Calculated results with some random noise added

Crystal & System & Method & Result \\
\hline
4H-SiC & (Si$_{\mathrm{C}}$ + Ti$_{\mathrm{Si}}$) complex & approximate DFT-HSE06 & transition level above valence band (+1/0) 0.89 eV \\
sapphire (Al$_2$O$_3$) & (Mg$_{\mathrm{Al}}$ + Ti$_{\mathrm{Al}}$) complex & approximate DFT-HSE06 & binding energy (positive if they attract) (Mg_Al(-1) + Ti_Al(+1) → Mg_Al–Ti_Al(0)) 0.62 eV \\